Estimated by a model fitted to DFT

An interstitial vanadium atom adjacent to an interstitial vanadium atom in diamond (carbon) was studied in ML-HSE06, where its pair binding energy for neutral defects (positive means attraction) equals 3.67 eV. The 1NN complex of the Mg-on-Hf substitution with Si on the O sublattice in monoclinic HfO2 was studied in ML-predicted HSE06 (remark: shallow levels aren't counted), where its thermodynamic charge transition level (+4/+2) from the valence band equals 2.31 eV. Hf at a site normally held by Ca directly beside a single H interstitial in CaF2 (space group Fm-3m) was studied in estimated HSE06, where its defect-pair binding energy for Hf_Ca(+2) + H_i(-1) → Hf_Ca–H_i(+1) equals 2.24 eV. A vacancy of Sn next to interstitial Ni in tetragonal rutile SnO2 was studied in ML-estimated HSE06, where its binding energy when E_F lies at mid-gap equals 3.28 eV.